Learned estimates of DFT results

ML-r2SCAN on a learned potential's paths run on Li3Ti3O (Fd-3m, no. 227), v_Li migration, path: the easiest finished: migration barrier = 0.33 eV
ML-HSE06 on a learned potential's paths run on Na2Te3 (Pnma), Te migration by the interstitial mechanism, path: the easiest finished: migration barrier = 0.27 eV
ML-r2SCAN on a learned potential's paths run on Nb3Se4 (C2/m, no. 12), niobium interstitial migration, path: the easiest finished: migration barrier = 0.91 eV
ML-HSE06 on a learned potential's paths run on Sc3LaO6 (P21/c, no. 14), v_La migration, ion charge: 3, path: the easiest finished: migration barrier = 2.46 eV
ML-r2SCAN on a learned potential's paths run on Sb5Si (Cmmm, no. 65), v_Sb migration, path: the easiest finished: migration barrier = 0.43 eV
ML-HSE06 on a learned potential's paths run on ZnMg3S4 (R3m), Zn migration by the interstitial mechanism, charge: 2, path: the easiest finished: migration barrier = 0.78 eV
ML-r2SCAN+rVV10 on a learned potential's paths run on SnSr3O (Pm-3m, no. 221), v_O migration, path: the easiest finished: migration barrier = 3.77 eV
ML-r2SCAN on a learned potential's paths run on NbBe3RaNO5 (P4nc, no. 104), v_O migration, ion charge: -2, path: the easiest finished: migration barrier = 1.03 eV